Estimates, from a fitted model

For each compound: ML-estimated hardness [GPa]; ML-estimated thermal conductivity [W/(m K)]
MnScB₄: 23.6, 33
Rh₃S₈: 7.6, 8
Bi₁.₁₉Sb₀.₈₁Pt: 5.5, 3.0
Zr0.5Nb0.5Te: 3.38, 5.0
Zr₀.₈Ta₀.₂B₂: 22.0, 90
Ga₂IrCo₂: 6.1, 13
Pt5O4: 7.5, 20
Nd3Al5O12: 15.1, 8